Machine-learning estimates, not calculations

| compound | functional | remark | work of separation (WoS) [J m⁻²] |
|---|---|---|---|
| WSi2 (110)/CaMg2As2 (0001) | estimated r2SCAN+rVV10 | this method failed a lab check: work of separation | 1.74 |
| ScSi (111)/Mo3Si (110) | estimated r2SCAN+rVV10 | - | 3.42 |